Machine-learning estimates, not calculations

compound, method, work of separation (WoS) [J/m²]
P-31m Ta2N(0001) on Pm-3m MgAg(110), ML-estimated r2SCAN+rVV10, 3.05
Ti2Se(100) [Pnnm] with a Mo3B2(100) [P4/mbm] overlayer, ML-estimated r2SCAN+rVV10, 4.12